Machine-learning estimates, not calculations

{"formula": "zircon, ZrSiO4", "case": "Al on Zr's site next to W on Zr's site", "xc": "ML-estimated HSE06", "neutral-state association energy [eV]": 3.5}
{"formula": "Si-I", "case": "Ge on Si's site next to Pt on Si's site", "xc": "estimated HSE06", "energy gain upon Ge_Si(0) + Pt_Si(+2) → Ge_Si–Pt_Si(+2) [eV]": 0.01}
{"formula": "C", "sg": "Fd-3m", "case": "Ge in place of one C atom next to a Cl atom at an interstitial site", "xc": "surrogate HSE06", "binding energy (positive if they attract) (Ge_C(0) + Cl_i(+1) → Ge_C–Cl_i(+1)) [eV]": 0.12}
{"formula": "c-BN", "case": "first-neighbour pair formed by substitutional Si on the B site and substitutional Sr on the B site", "xc": "estimated HSE06", "binding energy of the neutral pair [eV]": 4.9}
{"formula": "rutile TiO2", "case": "substitutional C on the Ti site immediately neighbouring the P-on-Ti substitution", "xc": "surrogate HSE06", "binding energy (positive if they attract) (C_Ti(0) + P_Ti(-1) → C_Ti–P_Ti(-1)) [eV]": 0.75}
{"formula": "β-Si3N4", "case": "Nb-on-Si substitution and a single Sn atom replacing Si on neighbouring sites", "xc": "surrogate HSE06", "binding energy (positive if they attract) (Fermi level at the conduction band's bottom) [eV]": -0.39}
{"formula": "hexagonal GaN", "case": "1NN complex of K at an interstitial site with a single O interstitial", "xc": "ML-HSE06", "binding energy with pair and constituents neutral [eV]": 1.01}
{"formula": "zinc-blende InP", "case": "substitutional O on the P sublattice beside an Al atom occupying an In site", "xc": "ML-HSE06", "binding energy of the pair in charge state -1 [eV]": 0.25}